Surrogate-model predictions

| Compound | Symmetry | System | Method | Result |
|---|---|---|---|---|
| ZrO2 | - | Ge_Zr–V_Zr pair with charge -4, tetragonal | surrogate HSE06 | kinetic barrier to long-range diffusion 2.93 eV |
| HfO2 | P21/c | Si migration by the vacancy mechanism, monoclinic, on O's site, paired with a vacancy of O, charge +2 | estimated r2SCAN | energy barrier for diffusion (excluding formation) 2.73 eV |